At the ML-r2SCAN+rVV10 level, AgMnAlTe3 (space group I212121) shows a highest longitudinal phonon frequency at gamma of 326 cm-1. According to ML-r2SCAN meta-GGA, K3Ga5Ni3PtAu7 (space group P-4m2) has an elastic constant (C44) of 21 GPa. At the ML-r2SCAN meta-GGA level, monoclinic MgBO2F (space group C2/c) (T/K = 300) shows a median free path (heat carriers) of 16 nm. According to ML-r2SCAN meta-GGA, MnRu3 (space group P63/mmc) has a Debye temperature of 488 K. At the ML-r2SCAN meta-GGA level, tetragonal Ta5Pd4P4 (space group I4/m) shows a daylight through a 10 nm film of 23 %. At the ML-r2SCAN+U shifted to the HSE06 gap level, tetragonal GeCrSbO6 (space group P42nm) shows a direct absorption at 589 nm of 0 per μm. According to ML-r2SCAN meta-GGA, tetragonal Ta7InAs2 (space group P4/mmm) has an interband ε2 (2 eV) of 23. According to ML-r2SCAN and r2SCAN+rVV10, monoclinic WOF4 (space group P21/c) has a highest polar longitudinal frequency of 1037 cm-1. According to ML-r2SCAN meta-GGA, tetragonal ZnSi20As4P2 (space group I-42d) has a strongest infrared line's intensity of 349 km/mol. At the ML-HSE06 hybrid DFT level, BaAg2CaV2O8 (space group P-3) shows a birefringence of 0.03. At the ML-r2SCAN meta-GGA level, cubic MgRhGe (space group Fd-3m) shows an interband ε2 (1.25 eV) of 22. According to ML-r2SCAN+rVV10, orthorhombic CuSe (space group Pmmn) has a bulk over shear modulus of 2.3. According to ML-r2SCAN meta-GGA, hexagonal MgTi2Zn3Rh2 (space group P6mm) has a volume of 15 Å³ per atom. According to ML-r2SCAN+rVV10, CuBi3 (space group C2/m) has a mean sound speed of 1.2 km/s. At the ML-r2SCAN meta-GGA level, tetragonal MgAs2 (space group I4122) shows a largest longitudinal e of 0.0 C/m². At the ML-r2SCAN meta-GGA level, Rh2MnSi (space group P4/mmm) shows a permittivity at 633 nm (ε2) of 22.